ML estimates for real and hypothetical materials

disodium cyanamide (I4/mmm, #139), N_i defect; ML-r2SCAN with HSE06 band edges (remark: further charges may be stable); charge-state transition level (-/0) referenced to the VBM: 3.28 eV